# Estimates from a network trained on simulations for real and hypothetical materials (not calculations)

Calculations on ordered Hf₂.₅Zr₇.₅Fe₅Rh in R-3 with ML-r2SCAN meta-GGA yield an imaginary part of the interband dielectric function at 1.25 eV of 35.8.
Calculations on Y₃HfSi₈Ni in R3m with ML-r2SCAN meta-GGA yield an imaginary part of the interband dielectric function at 1.25 eV of 30.4.
Calculations on Sr2Ir5GeB2 in P4/mbm with ML-r2SCAN meta-GGA yield an imaginary part of the interband dielectric function at 1.25 eV of 18.1.
With ML-r2SCAN meta-GGA, we obtain for LiNdGe in P4/nmm an imaginary part of the interband dielectric function at 1.25 eV of 14.5.
With ML-r2SCAN meta-GGA, we obtain for Ni₂Rh₅ZrSc₂ in P4/mbm an imaginary part of the interband dielectric function at 1.25 eV of 34.4.
With ML-r2SCAN+U, we obtain for Mn₂AcSr₂O₇ in I4/mmm an imaginary part of the interband dielectric function at 1.25 eV of 2.46.
Calculations on CoGa2Al in Cmcm with ML-r2SCAN meta-GGA yield an imaginary part of the interband dielectric function at 1.25 eV of 24.0.
Calculations on AsTe3 in Cmmm with ML-r2SCAN+rVV10 yield an imaginary part of the interband dielectric function at 1.25 eV of 14.0.